Estimated by a model fitted to DFT

According to estimated r2SCAN+rVV10, the TmAu(110)/tetragonal germanium dioxide (110) interface (remark: this method failed a lab check: work of separation) has a work of separation of 2.41 J/m².
According to estimated r2SCAN+rVV10, the silver(100)/Cu3Au(100) interface has a work of separation of 2.75 J/m².
According to estimated r2SCAN+rVV10, the N-terminated Ti3AlN(001) (antiperovskite type)/rhenium(0001) interface (remark: this method has passed no lab check, and failed one on pairs that react) has a work of separation of 4.1 J/m².
According to estimated r2SCAN+rVV10, the gold(110)/zirconium silicon sulfide (001) interface has a work of separation of 0.96 J/m².
At the estimated r2SCAN+rVV10 level, the dihafnium sulfide (10-10)/tin(101) interface shows a work of separation of 1.86 J/m².
At the estimated r2SCAN+rVV10 level, the Pt2Si3(0001)/titanium aluminide (001) interface shows a work of separation of 4.46 J/m².
At the estimated r2SCAN+rVV10 level, the diiridium phosphide (110)/copper vanadium selenide (110) interface (remark: this method failed a lab check: work of separation) shows a work of separation of 1.43 J/m².
At the estimated r2SCAN+rVV10 level, the YNi2(100)/tin telluride (100) interface (remark: this method failed a lab check: work of separation) shows a work of separation of 2.46 J/m².
According to estimated r2SCAN+rVV10, the Nb3S4(10-10)/Ca3SiO(001) interface (remark: this method failed a lab check: work of separation) has a work of separation of 1.44 J/m².
At the estimated r2SCAN+rVV10 level, the Pt2Si3(0001)/VNi3(101) interface shows a work of separation of 4.25 J/m².
According to estimated r2SCAN+rVV10, the V3B4(001)/lithium peroxide (0001) interface (remark: this method failed a lab check: work of separation) has a work of separation of 4.42 J/m².
According to estimated r2SCAN+rVV10, I4/mmm NbGa3(001) on Fm-3m HoS(100) has a work of separation of 2.18 J/m².
According to estimated r2SCAN+rVV10, the cadmium(10-10)/Y3Ge5(011) interface has a work of separation of 1.35 J/m².
At the estimated r2SCAN+rVV10 level, Fm-3m CoSi2(110) on Pm-3m LaCd(100) shows a work of separation of 3.12 J/m².
According to estimated r2SCAN+rVV10, the zirconium trialuminide (101)/ruthenium aluminide (110) interface has a work of separation of 3.84 J/m².
According to estimated r2SCAN+rVV10, Pa-3 PtP2(110) on Fm-3m AgCl(110) has a work of separation of 1.28 J/m².
According to estimated r2SCAN+rVV10, the Sn-terminated zirconium tin carbide (0001) (211 MAX type)/potassium(110) interface (remark: this method has passed no lab check, and failed one on pairs that react) has a work of separation of 1.42 J/m².
According to estimated r2SCAN+rVV10, the Nb3Te(111)/nickel(100) interface has a work of separation of 3.81 J/m².
At the estimated r2SCAN+rVV10 level, the trivanadium silicide (110)/magnesium aluminate (110) interface (remark: this method failed a lab check: work of separation) shows a work of separation of 2.08 J/m².
According to estimated r2SCAN+rVV10, F-43m BeTe(100) on Pnnm RuP2(101) has a work of separation of 1.72 J/m².
According to estimated r2SCAN+rVV10, the tantalum pentoxide (111)/disilicon dinitride oxide (110) interface has a work of separation of 2.09 J/m².
At the estimated r2SCAN+rVV10 level, the dysprosium dihydride (110)/lithium nitride (10-10) interface (remark: this method failed a lab check: work of separation) shows a work of separation of 1.14 J/m².
According to estimated r2SCAN+rVV10, the tin dioxide (100) (rutile type)/Al3Sc(111) interface (remark: this method failed a lab check: a work of adhesion's change between two substrates) has a work of separation of 3.71 J/m².
At the estimated r2SCAN+rVV10 level, the tantalum hemicarbide (01-11)/tin niobate (100) interface (remark: this method failed a lab check: work of separation) shows a work of separation of 1.31 J/m².